Estimates, from a fitted model

Worth remembering: ZnCrO₄ has an ML-estimated heat of formation of -1.7 eV/atom. Worth remembering: Nb₂Ni₂O₇ has an ML-estimated bulk modulus of 179 GPa. Worth remembering: C2Ni3 has an ML-estimated heat of formation of 0.09 eV/atom. Worth remembering: RbAsS2 has an ML-estimated band gap of 2.50 eV. Worth remembering: CoMnNd₂O₆ has an ML-estimated band gap of 0.93 eV. Worth remembering: DyLiS₂ has an ML-estimated bulk modulus of 48.1 GPa. Worth remembering: Cd₀.₈₉Hg₀.₁₁Te has an ML-estimated thermal conductivity κ of 1.93 W/(m K). Worth remembering: CoYP has an ML-estimated bulk modulus of 121 GPa. Worth remembering: ZnSe₀.₈₅S₀.₁₅ has an ML-estimated highest zone-center phonon frequency of 290 cm^-1. Worth remembering: TeAl₂Se₂ (I4₁md, no. 109) has an ML-estimated static dielectric constant of 7.8. Worth remembering: Ti1.9Cr1.1 (space group Fd-3m) has an ML-estimated hardness of 3.7 GPa. Worth remembering: Ni₀.₇Hg₀.₃Ga₂S₄ has an ML-estimated band gap of 1.51 eV. Worth remembering: Ag₀.₀₅Na₀.₉₅F has an ML-estimated thermal conductivity κ of 10.6 W/(m K). Worth remembering: Zr₁.₀₈P₀.₀₄Ir₀.₉₈Sb₀.₉ has an ML-estimated thermal conductivity κ of 10.6 W/(m K). Worth remembering: Tl₀.₈Na₀.₂Ag₉Te₅ has an ML-estimated heat of formation of -0.13 eV/atom. Worth remembering: K₀.₉₄₀₅Rb₀.₀₀₉₅Ni₁.₈₆Se₂ has an ML-estimated Debye temperature of 209 K.